None of the values below was calculated or measured; each is a machine-learned estimate of what the named method would yield. Some random noise has been added.

Q: What is the ML-predicted r2SCAN+rVV10 interfacial work of separation (both surfaces relaxed, impurity retained by the one that binds it more strongly) for Cd(0001) on B-terminated ZrB₂(0001) (aluminium diboride type) with 2.9e14 B atoms per square centimetre between them (remark: this method has passed no lab check, and failed one on pairs that react)? A: 1.50 J/m².
ML-predicted r2SCAN predicts the relaxed adhesion energy (work per area to split the interface, minimized over which surface keeps the impurity) for the Ga(010)/Sr-terminated SrVO₃(001) (cubic perovskite type) stack with a sheet density of 2.7e14 Cl atoms per cm² between the layers (remark: not checked against measurements) to be about 0.3 J/m².
The work of separation that ML-predicted r2SCAN assigns to the Os(0001)-on-Ga₂O₃(100) (β-gallia structure) interface carrying O impurities at 1.9e14 cm⁻² (remark: not checked against measurements) is about 0.1 J/m².
Modelling an overlayer of Ta(110) on Ti₅Si₃(101̄0) (Mn5Si3 type) with N at 9.2 atoms per nm² at the buried interface (remark: this method has passed no lab check, and failed one on pairs that react) with ML-predicted r2SCAN+rVV10, one finds that the relaxed separation energy per unit area is 3.3 J/m².
The value we adopt for the ML-predicted r2SCAN work of separation (relaxed separated slabs minus the joined interface, per unit area, with the impurity on its preferred side) of Ag(111)/ZrO₂(1̄11) (baddeleyite structure) with 1/3 ML of Cl between film and substrate (remark: not checked against measurements) is 0.07 J/m².
Here the relaxed separation work for K(110) on TaN-terminated TaN(101̄1) (tungsten carbide structure) with 8.9 atoms of B per square nanometre trapped beneath the film (remark: not checked against measurements) is given by ML-predicted r2SCAN as 1.15 J/m².
Q: What is the ML-predicted r2SCAN relaxed separation energy per unit area for the Rh(111)/MgO(110) (rock salt type) junction incorporating B at a dose of 1.2e15 cm^-2 (remark: not checked against measurements)? A: 2.5 J/m².
For In(101)/SrO(001) (rock salt type) with 8.4 atoms/nm² of Ti between film and substrate (remark: not checked against measurements), ML-predicted r2SCAN gives the relaxed work of separation as 1.5 J/m².
When the Au(111)/PdSi(111) (MnP type) stack with F at an areal density of 7.5 nm^-2 between the layers (remark: this method has passed no lab check, and failed one on pairs that react) is treated with ML-predicted r2SCAN+rVV10, the work of separation (relaxed separated slabs minus the joined interface, per unit area, with the impurity on its preferred side) is 0.5 J/m².
ML-predicted r2SCAN+rVV10 predicts the work of separation after relaxation for the interface between Be(0001) and B-terminated NbB₂(0001) (aluminium diboride type) containing a sheet density of 1.2e15 Cr atoms per cm² (remark: this method has passed no lab check, and failed one on pairs that react) to be 4.75 J/m².
The ML-predicted r2SCAN+rVV10 data give the relaxed separation energy per unit area for BaO-terminated BaTiO₃(001) (cubic perovskite type) covered first with an amount of N equivalent to 3/4 ML and then with Nb(110) (remark: this method failed a lab check: a work of adhesion's change between two substrates) as 1.3 J/m².
For a layer of Sn(100) on a substrate of V-terminated SrVO₃(001) (cubic perovskite type) with a sheet density of 1.2e15 S atoms per cm² sandwiched between them (remark: not checked against measurements), we find the ML-predicted r2SCAN work of adhesion (energy per area to part the interface into relaxed surfaces, leaving the impurity where the energy is lower) to be 0.1 J/m².
Question: For Sn(100) on VN(001) (rock salt type) with 8.0e14 F atoms per square centimetre between them (remark: this method has passed no lab check, and failed one on pairs that react), what is the work of separation after relaxation in ML-predicted r2SCAN+rVV10? Answer: about 1.2 J/m².
Based on ML-predicted r2SCAN, the relaxed work of separation (cost per unit area of detaching the film, with the impurity on the more favourable face) for the Ag(111)/LaAlO₃(101̄4) (rhombohedral perovskite type) interface with O at a coverage of 0.82 ML (remark: not checked against measurements) is estimated at about 1.15 J/m².
If ML-predicted r2SCAN+rVV10 is used for the Ag(111)/SiO₂(001) (α-cristobalite structure) interface with O at 0.95 monolayer coverage (remark: this method failed a lab check: a work of adhesion's change between two substrates), the resulting work of adhesion (energy per area to part the interface into relaxed surfaces, leaving the impurity where the energy is lower) is 2.26 J/m².
